{"compound": "orthorhombic BFN₂Sr₂", "space_group": "Pnma", "system": "Be_B defect", "method": "ML-r2SCAN with HSE06 band edges", "remark": "further charges may be stable", "charge-state transition level (0/−1) referenced to the VBM [eV]": 1.01}
{"compound": "MgWO₄ (1̄11) with a Ni (111) overlayer", "method": "ML-r2SCAN+rVV10 with HSE06 band edges", "n-type Schottky barrier [eV]": 0.97}
{"compound": "orthorhombic CuS₃SnY", "space_group": "Cmcm", "system": "Sn–Y exchange defect, charge: 0", "method": "ML-DFT (r2SCAN)", "energy required to interchange two atoms on nearby lattice sites [eV]": 1.00}
{"compound": "SbPO4", "space_group": "P4/nmm", "system": "(001) surface", "method": "ML-r2SCAN+rVV10", "surface energy γ [J m⁻²]": 0.26}
{"compound": "monoclinic Ba₂S₈Sn₃", "space_group": "C2/m", "method": "ML-DFT (r2SCAN)", "r2SCAN-calculated ε_inf": 5.68}
{"compound": "trigonal Mo₂O₆W", "space_group": "P312", "method": "ML-r2SCAN+rVV10", "average electron effective mass [m0]": 2.24}
{"compound": "tetragonal AlCuIn₂Li₂Te₆", "space_group": "I4̄2d", "method": "ML-DFT (r2SCAN)", "r2SCAN-calculated ε_inf": 7.23}
{"compound": "ZnSSe (31.25% Se)/InGaP (31.25% In) heterostructure, (110) orientation, at the in-plane lattice constant of GaP", "method": "ML-HSE06 + spin-orbit coupling", "remark": "this method failed a lab check", "VBO (ZnS₀.₆₈₇₅Se₀.₃₁₂₅ − In₀.₃₁₂₅Ga₀.₆₈₇₅P) [eV]": -0.96}